Please note that all values here are machine-learned estimates of the indicated method's results, not actual calculations or measurements. Some random noise has been added.

In this work, the defect binding energy (pair and separate parts all uncharged, positive means bound) for an extra S atom between lattice sites adjacent to the Fe_i defect in TiO2 (P42/mnm) at the ML-HSE06 level is 1.2 eV.
The ML-HSE06 functional places the pair stabilization energy (energy saved by combining two neutral defects into a neutral complex) for Fe at an interstitial site directly beside an interstitial H atom in AlAs at 1.9 eV.
Modelling the first-neighbour pair formed by one Bi atom in place of a host Te atom and one Pt atom in place of a host Zn atom in ZnTe with ML-HSE06, one finds that the pairing energy (isolated neutral defects minus neutral pair, positive if bound) is 2.2 eV.
Using ML-HSE06, we find that the defect binding energy (pair and separate parts all uncharged, positive means bound) for a defect pair in ZrO2 with the Sb-on-O substitution next to an interstitial Nb atom is 3.12 eV.
The neutral-pair binding energy for a defect pair in α-Al2O3 with a single P atom replacing Al next to Be at a site normally held by Al, according to ML-HSE06, is about 7.37 eV.
What does ML-HSE06 give for the association energy (energy released on pairing, with all species neutral) of a single La vacancy next to Pt at an interstitial site in rhombohedral LaAlO3? 7.7 eV.
Turning to Ru at an interstitial site in the first coordination shell of a single S interstitial in tetragonal SrTiO3, the ML-HSE06 neutral-pair binding energy (positive when the pair is more stable than its separate neutral parts) amounts to about 2.98 eV.
Applied to Li at an interstitial site as a nearest neighbour of Zr at an interstitial site in diamond (remark: all defects neutral), ML-HSE06 gives the pairwise binding energy as 4.00 eV.
The entry for the centre in ZnTe resulting from the capture of the Fe interstitial by a vacancy left by a missing Te atom records the ML-HSE06 neutral binding energy (referenced to the two isolated neutral defects, positive if pairing is favoured) as about 1.6 eV.
Q: What is the ML-HSE06 pair binding strength (energy by which the neutral pair lies below its separate neutral constituents) for a single H interstitial paired with one Nb atom in place of a host Ga atom at nearest-neighbour distance in zinc-blende GaSb? A: 1.60 eV.
The ML-HSE06 number for the binding energy (neutral pair relative to its separate neutral parts, positive if bound) of the Mo interstitial taken up by a vacancy left by a missing N atom in bulk hexagonal BN is about 3.7 eV.
Density functional theory with ML-HSE06 puts the defect binding energy (pair and separate parts all uncharged, positive means bound) for the 1NN complex of Li substituting for In with substitutional Zn on the Ga site in In0.5Ga0.5As, with In and Ga in alternate (001) planes (the real alloy is mostly random) at 0.53 eV.
Density functional theory with ML-HSE06 puts the pair binding energy (neutral charge states, negative if unbound) for a single Co interstitial and interstitial Zr side by side in ZnTe at 2.2 eV.
In this work, the binding energy (cost of moving the two defects far apart, all species neutral) for substitutional Hf on the Zn site in the first coordination shell of an extra O atom between lattice sites in ZnO (P63mc) at the ML-HSE06 level is 3.4 eV.
With ML-HSE06, the pairing energy (isolated neutral defects minus neutral pair, positive if bound) for a single Y atom replacing Ti adjacent to the N_O substitutional defect in anatase TiO2 is 0.2 eV.
ML-HSE06 predicts the neutral complex binding energy for Ru at an interstitial site as a nearest neighbour of an interstitial Mn atom in hafnon, HfSiO4 to be 0.32 eV.
Checked the ML-HSE06 binding energy (energy released when two neutral defects form a neutral pair) for the Te-on-O substitution and an empty O lattice site in adjacent positions in the bixbyite Y2O3 lattice and got 1.1 eV.
